Estimated by a model fitted to DFT

Task: estimate the ML-HSE06 result for the Lu-on-Hf substitution next to the C-on-O substitution in polar orthorhombic HfO2.
Answer: binding energy of the pair in charge state +5 1.22 eV